Estimates, from a fitted model

For each compound: ML-estimated enthalpy of formation [eV/at.]; ML-estimated Debye θ [K]; ML-estimated rigidity modulus [GPa]
TaH2, -0.16, 390, 68
Al2As4S9, -0.55, 220, 10.7
K6MgCl8, -2.27, 240, 10.1
Ba4Nb6SeO22, -2.88, 370, 45.0
La2Fe17, 0.00, 350, 57
Cs6PbO5, -1.38, 140, 9.8
Mo1.9982W0.0618S3, -0.84, 370, 65
Er3.5RhMg1.5, -0.43, 200, 24.3
Hf5Pb3, -0.36, 180, 39.3
KAg9Te5, -0.23, 140, 11.9
H2N, -0.13, 340, 6.8
PrFeH6O6, -1.65, 410, 27.8
Eu4Li3N3C3O9, -2.24, 390, 42.9
Na2MgO2 (P21), -2.13, 560, 40.6
Lu3GaS6, -1.93, 270, 32.8
GaTe4, -0.22, 170, 15.5